Surrogate-model predictions

Q: What does estimated HSE06 give for substitutional strontium on the aluminum sublattice paired with an extra, interstitial potassium atom in α-Al2O3?
A: The binding energy (attraction positive) for Sr_Al(-1) + K_i(+1) → Sr_Al–K_i(0) is 0.68 eV.

Task: estimate the ML-predicted HSE06 result for substitutional Hf on the La sublattice next to Ta substituting for La in hexagonal La2O3.
Answer: binding energy (positive if they attract) (Hf_La(-1) + Ta_La(0) → Hf_La–Ta_La(-1)) 0.5 eV

Q: What does surrogate HSE06 give for K on Al's site next to Zr on Al's site in wurtzite AlN [P63mc]?
A: The complex binding energy for total charge +2 is 0 eV.

Q: What does ML-HSE06 give for Li on Hf's site next to Si on Hf's site in baddeleyite-type HfO2?
A: The complex binding energy for total charge -3 is 1.01 eV.

Task: estimate the surrogate HSE06 result for Hf occupying one Ga site with one Br atom in place of a host O atom as its nearest neighbour in β-Ga2O3.
Answer: binding energy associated with Br_O(+1) + Hf_Ga(+1) → Br_O–Hf_Ga(+2) -0.82 eV

Q: What does estimated HSE06 give for a complex of cadmium replacing an indium atom and strontium at an indium site in zinc-blende InP [F-43m]?
A: The binding energy (positive if they attract) (between neutral defects) is 0.56 eV.

Q: What does ML-predicted HSE06 give for In on Zr's site next to Ta on Zr's site in monoclinic ZrO2?
A: The association energy for In_Zr(0) + Ta_Zr(+1) → In_Zr–Ta_Zr(+1) is 0.09 eV.

Q: What does ML-estimated DFT-HSE06 give for Ag on Si's site next to interstitial vanadium (V, which isn't a vacancy) in diamond cubic Si [Fd-3m]?
A: The complex binding energy (Ag<sub>Si</sub><sup>-1</sup> + vanadium<sub>i</sub><sup>0</sup> -> (Ag<sub>Si</sub>-vanadium<sub>i</sub>)<sup>-1</sup>, positive if bound) is 1.91 eV.

Q: What does surrogate HSE06 give for the Ca_Mg-Cu_i pair in rock-salt MgO?
A: The pair binding energy (Ca_Mg(0) + Cu_i(+3) → Ca_Mg–Cu_i(+3)) is 0.02 eV.

Task: estimate the ML-predicted HSE06 result for a complex of one Zr atom in place of a host Ga atom and a single B atom replacing In at nearest-neighbour separation in In0.5Ga0.5As, with In and Ga in alternate (001) planes (the real alloy is mostly random).
Answer: pair binding energy (B_In(0) + Zr_Ga(+1) → B_In–Zr_Ga(+1)) 0.11 eV

Q: What does surrogate HSE06 give for K replacing a Zn atom next to a vacant Zn site in zinc-blende ZnS [F-43m]?
A: The binding energy (positive if they attract) (Fermi level at the conduction band's bottom) is -0.29 eV.

Q: What does ML-HSE06 give for a single Nb atom replacing Si paired with a vacancy on the Si sublattice at nearest-neighbour distance in α-quartz SiO2?
A: The binding energy with pair and constituents neutral is 4.75 eV.